Predictions of a model fitted to DFT for possibly hypothetical materials:

an ML model of a learned potential gives amorphous Te57Se27Si9Sb7 a density of 5.04 g/cm³.